Wherever a method is named below, the value is a machine-learned estimate of what it would give, not a calculation or measurement. Some random noise has been added.

Evaluating the neutral-state binding energy for Sr substituting for Ge next to Cd occupying one Ge site in germanium with ML-HSE06 gives 1.51 eV.
The ML-HSE06 prediction for the binding energy (separated minus paired, all defects neutral) of a complex of Ru substituting for Si and Ge occupying one Si site at nearest-neighbour separation in Si (Fd-3m) is about 0.2 eV.
Within ML-HSE06, the binding energy of the added interstitial for interstitial Ag bound to the Zn2V complex in germanium (remark: all defects neutral) comes to 3.76 eV.
Entry for the defect in Si (Fd-3m) made by adding one Hf atom in an interstitial position to the dopant-decorated vacancy N2V: ML-HSE06 attachment energy (one extra neutral interstitial joining a neutral cluster, positive if bound) = about 3.5 eV.
